Values estimated by a neural network (not calculations):

* Tl3Fe3Cu7Po6 [No. 12]: ML-r²SCAN transport spin polarisation 32 %
* Ag2MnFe [No. 47]: ML-r²SCAN transport spin polarisation 50 %
* BaOs3Pb4O13 [No. 62]: ML-r²SCAN transport spin polarisation 7 %
* V9Mo2 [C2/m]: ML-r²SCAN transport spin polarisation 9 %